Estimates, from a fitted model

For each compound: ML-estimated band gap [eV]; ML-estimated formation energy [eV/atom]; ML-estimated bulk modulus B [GPa]; ML-estimated T_m [K]; ML-estimated thermal conductivity [W/(m K)]
AgNdGeS₄: 2.61 -1.13 48.8 1200 0.79
ZnGaPO (P4/nmm, tetragonal): 2.24 -1.20 99 1600 8.5
CdAg₂SiO₄: 2.38 -1.54 98 1300 1.37
Al0.13Cd0.87Sb0.45Se0.55: 0.95 -0.46 49.0 1100 1.34
EuRb₄Sb₃S₈: 1.57 -1.11 23.5 1000 0.76
Ba₁.₉₇Ca₂Sr₀.₀₃B₄O₁₀ (P2₁/c, monoclinic): 5.56 -3.11 74 1500 2.06
AgBe₀.₀₅Hg₀.₉₅PS₄: 2.44 -0.32 38.5 890 0.56
PbTe₀.₄₅Se₀.₃₂₂As₀.₀₂₈S₀.₂: 0.34 -0.42 45.4 1100 0.90
Sr2S3: 2.59 -1.90 47.9 1400 1.98
La₂MgNiO₆: 1.50 -2.84 150 2000 3.94
Cs₄BiFe₃Se₇: 0.97 -0.90 21.3 1100 0.67
CsPrGeSe₄: 2.35 -1.35 20.4 1200 0.69
Cs2NiSn3S8: 1.84 -0.79 24.3 1000 0.73
KVCuO₄: 1.76 -2.00 53 1200 2.37
ZnBr₀.₂₅I₀.₇₅F: 4.06 -1.71 23.0 820 1.30
Cu₂SbClO₄: 2.22 -1.12 57 1200 4.31